Machine-learning estimates, not calculations

wurtzite GaN, complex of silicon on the gallium site and an extra, interstitial carbon atom | ML-HSE06 (remark: shallow levels aren't counted) | thermodynamic charge transition level (+2/+1) from the valence band 1.18 eV
3C-SiC, complex of Sn on the C sublattice and a single Cr interstitial at nearest-neighbour separation | ML-predicted HSE06 (remark: shallow levels aren't counted) | +1/0 level, VBM-referenced 2.13 eV
diamond (carbon), Mo on a lattice site paired with the vanadium interstitial | ML-hybrid DFT (HSE06) (remark: shallow levels aren't counted) | (0/−) charge transition level below the CBM 0.87 eV
quartz-type GeO2, Cl on O's site next to interstitial Cu | ML-predicted HSE06 | energy lowering upon pairing, Cl_O(+1) + Cu_i(-1) → Cl_O–Cu_i(0) 1.57 eV
InGaZnO4 (space group P2/m), single Li atom replacing In directly beside Nb on the Zn sublattice, an ordered alloy | ML-HSE06 | stabilization energy of the pair in Li_In(-1) + Nb_Zn(+3) → Li_In–Nb_Zn(+2) 1.21 eV
zinc-blende GaP, nearest-neighbor pair of an In_Ga substitution and iron in place of one gallium atom | ML-predicted HSE06 (remark: shallow levels aren't counted) | 0/-1 thermodynamic level (from VBM) 0.87 eV
rutile SnO2, Mg_Sn-K_i complex | ML-estimated HSE06 | fixed-charge binding energy for Mg_Sn(-2) + K_i(+1) → Mg_Sn–K_i(-1) 1.35 eV
LaAlO3 (space group R-3c), Sb migration by the interstitial mechanism, rhombohedral, charge +1 | surrogate HSE06 | diffusion barrier 1.13 eV
anatase TiO2, substitutional carbon on the oxygen sublattice next to zinc in place of one titanium atom | ML-estimated HSE06 | binding energy (positive if they attract) (between neutral defects) 5.33 eV
bixbyite Y2O3, substitutional As on the O site with the Ge_Y substitutional defect as its nearest neighbour | surrogate HSE06 | energy released by the reaction As_O(+1) + Ge_Y(+1) → As_O–Ge_Y(+2) 1.63 eV
diamond cubic Si (space group Fd-3m), complex of interstitial Fe and a single Cu interstitial at nearest-neighbour separation | ML-predicted HSE06 | reaction energy gain for Cu_i(0) + Fe_i(0) → Cu_i–Fe_i(0) 0.42 eV
Hf0.5Zr0.5O2 in hafnia's polar orthorhombic form, with Hf and Zr in alternate (001) planes, complex of a Zn atom occupying a Hf site and an O atom at an interstitial site | estimated HSE06 (remark: shallow levels aren't counted) | ε(-2/-4) above the valence band maximum 2.62 eV